Machine-learning estimates, not calculations

formula & symmetry & case & functional & result \\
\hline
monoclinic HfO2 & P21/c & Te_O substitution next to tungsten on the hafnium site & ML-estimated HSE06 & binding energy (positive if they attract) (Te_O(0) + W_Hf(-1) → Te_O–W_Hf(-1)) 1.29 eV \\
alpha-quartz SiO2 & P3221 & single N interstitial paired with the Ge_Si substitutional defect at nearest-neighbour distance & estimated HSE06 & binding energy with the Fermi level at the valence band's top 0.15 eV \\
wurtzite GaN & - & Mg-on-Ga substitution adjacent to the Cl_i defect & estimated HSE06 & energy released by the reaction Mg_Ga(-1) + Cl_i(-1) → Mg_Ga–Cl_i(-2) 0.17 eV \\
monoclinic Ga2O3 & - & single Mn interstitial adjacent to Nb on the Ga sublattice & ML-predicted HSE06 & E_B (neutral) 0.37 eV \\